Estimated by a model fitted to DFT

When a vacancy left by a missing Zr atom adjacent to a single La atom replacing Zr in monoclinic ZrO2 is calculated with surrogate HSE06 (remark: shallow levels aren't counted), the transition level above valence band (0/-1) is 1.17 eV.
When Cl migration by the interstitial mechanism in Y2O3 [Ia-3] (bixbyite, charge +3) is calculated with ML-estimated HSE06, the long-range migration barrier is 2.06 eV.